Surrogate-model predictions

When Li(Al) diffusing via V(Al) in Al (fcc) is calculated with ML-r2SCAN, the migration barrier is 0.93 eV.
We ran ML-r2SCAN on P(i)(+1) in HfO2 [Pca21] (polar orthorhombic) and found that its rate-limiting migration barrier is 1.12 eV.
When interstitial Ge diffusion in ZnTe [F-43m] (zinc-blende, charge +2) is calculated with ML-r2SCAN, the hopping barrier for long-range diffusion is 0.89 eV.
When Mo in interstitial configuration, q = 0 in Al2O3 (corundum) is calculated with surrogate r2SCAN, the long-range migration barrier is 2.54 eV.
We ran ML-predicted r2SCAN on Pd atom at an interstitial site, q = 0 in zinc-blende CdTe and found that its migration enthalpy is 0.44 eV.
When interstitial Fe, q = +1 in rock-salt MgO is calculated with ML-predicted HSE06, the migration barrier is 0.24 eV.
We ran ML-estimated r2SCAN on mobile interstitial Ta, q = +5 in zinc-blende ZnSe and found that its migration barrier is 1.93 eV.
We ran ML-HSE06 on Ta interstitial [+1] in SiC [P63mc] (4H) and found that its migration barrier is 2.38 eV.